Estimates, from a fitted model

compound | ML-estimated volume per atom [Å³]
rubidium scandium iodide Rb₅Sc₃I₁₄ 42.3
scandium rhenium germanide ScReGe 16.78
SrCuGe₂O₆ 13.05
Hg2F3 16.03
Sc2Co5GeB2 11.43
TlNd(PS₃)₂ 23.5
InSb₀.₁₇P₀.₈₃ [F4̄3m, no. 216] 26.8
erbium gadolinium vanadium oxide Er₀.₃₅Gd₀.₆₅VO₄ 13.58
strontium neodymium niobium oxide Sr₂NdNbO₆ 14.60
Tm-Sn-Pd compound TmSnPd [P6̄2m, no. 189] 21.0
Rb₃AsSe₃ 35.6
CeZn₂I₇O₁₇ 16.32
NaCu3P3O10Cl4 15.14
C₄H₄F₂PN [P2₁/c, no. 14] 10.88
sodium chromium antimonide NaCr₄Sb₄ 21.6
barium aluminum arsenide Ba₅Al₄As₆ 29.3